A fitted model's guesses (not first-principles results):

When a (221) slab of Ba₂CaAg₂ in P4/mbm is calculated with ML-RPBE, the DFT-RPBE adsorption energy E_ads of N is -0.93 eV.
We ran ML-r²SCAN on the (105) surface of MgCuSi2O6 in I4/mmm and found that its IP is 6.55 eV.
When LaZrPd6 in P4/mmm is calculated with ML-r²SCAN, the shear modulus of elasticity is 65 GPa.
We ran ML-r²SCAN on the dilute limit of Cu doping in bcc Ta and found that its enthalpy of solution from the pure element is 0.69 eV.
When α2-Ti₃Al(0001) on top of tetragonal xenon difluoride (101), fit 2 is calculated with ML-r²SCAN+rVV10 with HSE06 band edges (remark: this method failed a lab check), the n-type barrier height is 1.04 eV.
We ran ML-r²SCAN+rVV10 on a-Si–B–La–Ca–O (21.3 at.% Si, 9.7 at.% B, 3.6 at.% La, 1.4 at.% Ca and 64 at.% O) (remark: a learned potential made the glass) and found that its energy of formation from the elements is -2.96 eV atom⁻¹.
When C4MgN5 in P21/c is calculated with ML-r²SCAN+D4, the εs is 4.61.
When the Cuᵢ defect in Sr₂LaAgF₈ in I4/mmm (at the chemical potential limit most favorable to the defect) is calculated with ML-r²SCAN with HSE06 band edges (remark: further charges may be stable), the formation energy (EF = Eg/2) is 2.82 eV.
When a (0001) slab of Li₂Ca₄Te₅ in P-3m1 is calculated with ML-r²SCAN, the surface energy γ is 0.26 J/m².
We ran ML-r²SCAN, quasi-harmonic to first order on TiNiSb in F-43m and found that its r²SCAN orientation-averaged coefficient of linear thermal expansion at room temperature is 10.7 ppm/K.
We ran ML-r²SCAN on HfTiSbP in P-3m1 and found that its predicted energy band gap is 0.00 eV.
We ran an ML model of the study of adsorption in HSE06+D4 (starting from r²SCAN's structures) on a (001) slab of PbCu₄Zn₃O₁₂ in P2 and found that its ΔE_ads of H (HSE06-D4) is -2.50 eV.